Estimates, from a fitted model

# ML-estimated volume per atom [Å^3]; ML-estimated enthalpy of formation [eV/atom]; ML-estimated bulk modulus B [GPa]
Te2Mo3O7Br10 is 24.9 -1.05 16
Cs₁₀TeSn₃P₃Se₂₁ is 35.3 -0.88 14
InPrSn is 27.4 -0.69 57
KNdHgSe₃ is 29.1 -1.37 31
Na2Zr2B3As3O17 is 12.73 -2.47 71
Mg₂TiOF₆ is 11.53 -3.63 79
KTi₃Si₀.₄Ge₁.₆P₆O₂₅ is 13.33 -2.65 56
Na₂Gd₂Sb₂Se₉ is 26.3 -1.06 36
EuRu₂Ge₂ is 18.49 -0.62 90
BaIn₀.₁Sn₀.₉O₂.₉₅ is 14.05 -2.57 160
Al₀.₃SiTe₃In₀.₇ is 30.7 -0.32 30
Na2ZrTeO6 is 11.91 -2.32 140
PMoOF₉ is 14.63 -2.56 11
LiCuAs₃O₉ is 11.83 -1.48 56
Sc₂W₅O₁₃ is 11.34 -2.52 210
C₆H₃SNBrF₃ (P2₁/c, no. 14) is 13.28 -0.37 10
Ti11In6Sb9 is 20.6 -0.50 90
NaBaCrBiO₆ is 15.98 -2.08 46
Tl₂Te₃O₉ is 14.68 -1.11 80
YMnSn is 22.7 -0.55 71
SrBeSeO is 18.43 -2.36 66
LaMn₂ is 20.3 -0.03 55
InBH5C5OCl6 is 17.43 -0.58 9
ErRhPb is 21.1 -0.72 110
Li₂CdSn is 18.69 -0.35 40
NiGa₂Cl₈ is 25.6 -1.24 14
GdCd₂Sn is 24.2 -0.48 58
La₂CoBi₂IO₇ is 16.70 -2.22 73
CaZrO1.67S1.33 is 16.54 -2.98 110
Lu₀.₉₅Gd₀.₀₅ is 29.5 -0.11 49
Ce₄Sb₂₃ is 29.3 -0.41 50
MnP₂H₄SO₄ (Pccn, no. 56) is 12.33 -1.37 29